At the ML-r²SCAN+rVV10 level, the InTeRu3PtO10 (110) surface in P42nm shows a work function of 5.49 eV.
At the ML-r²SCAN+rVV10 level, PBr32Cl7 in Imm2 shows a formation energy of -0.15 eV/atom.
According to ML-DFT-HSE06, Nb4ScRa2Si2O18 in P-1 has an estimated band gap of 0.70 eV.
According to an ML model of a dielectric-dependent hybrid with spin–orbit coupling, β-Al1.25In0.5Ga0.25O3/β-AlIn0.25Ga0.75O3 on β-In0.5Ga1.5O3(−201) (remark: this method failed a lab check) has a hole barrier from the first layer into the second of 0.05 eV.
At the ML-r²SCAN+rVV10 level, Tl2Ge2Te3PdSe3 in P1 shows a hole mass of 0.63 m_e.
According to ML-r²SCAN+rVV10, the AlN(10-10) (P63mc)/SrTiO3(100) (Pm-3m) interface (remark: this method failed a lab check) has a work of separation of 2.23 J/m².
According to ML-r²SCAN+rVV10, glassy In0.52Si0.21Sn0.15Ga0.12O1.68 (remark: a learned potential made the glass) has a Young's modulus of 101 GPa.
At the ML-DFT-r2SCAN level, Cu12CoAl6Mn3Ge18 in P-3m1 shows a plasma frequency of 3.78 eV.
According to ML-DFT-r2SCAN, the Mn2BaSb2 (104) surface in P4/nmm has a surface energy of 0.61 J/m2.
At the ML-r²SCAN+rVV10 level, the Na(110) (Im-3m)/Bi2MoO6(110) (Pca21) interface (remark: this method failed a lab check) shows a work of separation of 1.40 J/m².
At the ML-DFT-HSE06 level, LaEuCuO4 in I4mm shows an electronic permittivity of 5.00.
According to ML-r²SCAN+rVV10, glassy Te0.57Sn0.28Se0.15 (remark: a learned potential made the glass) has a formation energy of -0.06 eV/atom.